Surrogate-model predictions

We ran ML-estimated r²SCAN+rVV10 on a P-3m1 ZrS<sub>2</sub>(0001)/Fm-3m Mg<sub>2</sub>Sn(110) junction and found that its interface separation energy is 0.6 J/m2. We ran ML-estimated r²SCAN+rVV10 on an I4/mcm Ta<sub>2</sub>Ni(101)/Pm-3m TiRe(111) junction and found that its interface separation energy is 6.1 J/m2. We ran ML-estimated r²SCAN+rVV10 on a P6<sub>3</sub>/m Si<sub>3</sub>N<sub>4</sub>(10-10)/P2<sub>1</sub>3 RuGe(110) junction and found that its interface separation energy is 1.9 J/m2. We ran ML-estimated r²SCAN+rVV10 on a P4/nmm WO<sub>3</sub>(001)/R-3m KLaO<sub>2</sub>(10-14) junction and found that its interface separation energy is 0.5 J/m2.